These calculated values have been blurred a little, so none is exact

| compound | symmetry | case | theory | remark | result |
|---|---|---|---|---|---|
| corundum (aluminium oxide) | - | Hf_{Al}-La_{Al} pair | approximate HSE | - | pair binding energy for Hf_{Al}⁺ + La_{Al}⁰ → (Hf_{Al}-La_{Al})⁺ (> 0 is attractive) 0.79 eV |
| α-gallium(III) nitride | - | Cd_{Ga}-Mn_{Ga} pair | approximate HSE | - | trap level Et − Ev (2−/−) 2.44 eV |
| monoclinic gallia | - | Hf_{Ga}-Ti_{Ga} pair | approximate HSE | - | pair binding energy for EF at the CBM (> 0 is attractive) -0.16 eV |
| 4H-carborundum | - | Al_{Si}-Cl_{C} pair | approximate HSE | - | pair binding energy for neutral defects (> 0 is attractive) 3.82 eV |
| monoclinic zirconium oxide | - | Ga_{Zr}-N_{O} pair | approximate HSE | Ga_Zr–N_O(+6) may not be converged | trap level Et − Ev (4+/6+) 0.2 eV |
| monoclinic HfO2 | P21/c | Ba on Hf's site next to Y on Hf's site | approximate HSE | Ba_Hf–Y_Hf(0) has rearranged away from the named sites; the host may rearrange around Ba_Hf–Y_Hf(0); the host may rearrange around Ba_Hf(+1); a lower state of Ba_Hf(+1) may be missing | pair binding energy for Ba_{Hf}⁺ + Y_{Hf}⁻ → (Ba_{Hf}-Y_{Hf})⁰ (> 0 is attractive) 0.21 eV |
| diamond cubic elemental silicon | - | In_{Si}-Zn_{Si} pair | approximate HSE | - | pair binding energy for neutral defects (> 0 is attractive) 1.11 eV |
| HfZrO4 | Pc | La on Hf's site next to Ti on Hf's site, an ordered alloy | approximate HSE | - | pair binding energy for neutral defects (> 0 is attractive) 0.75 eV |
| α-quartz silicon dioxide | - | V_{Si}-H_{i} pair | approximate HSE | v_Si(-3) may not be converged | pair binding energy for V_{Si}³⁻ + H_{i}⁺ → (V_{Si}-H_{i})²⁻ (> 0 is attractive) 5.8 eV |